* Ba1 Cs3 Sb1 Te3 Zr1 (P2<sub>1</sub>/c, monoclinic): ML-r²SCAN+rVV10 (remark: without LO-TO splitting) highest zone-center phonon frequency 221 cm-1
* La23Mg4Ir7 (P63mc), neutral Ir vacancy, Ir-rich: ML-DFT (r2SCAN) formation energy 2.45 eV